Approximate values from a learned model for real and hypothetical materials (not simulated directly).

[ML-r²SCAN+D4] Ag4As3Pb6Br23O (space group P3m1): B0 = 16.6 GPa
[ML-r2SCAN] F6Mn2Zn (space group P4_2/mnm): B0 = 102 GPa